Surrogate-model predictions

Formula	Case	Functional	Remark	Transition level (3-/-) above Ev [eV]
ferroelectric orthorhombic hafnium dioxide	Ca atom occupying a Hf lattice site next to a La atom occupying a Hf lattice site	ML-DFT-HSE06	shallow levels aren't counted	1.49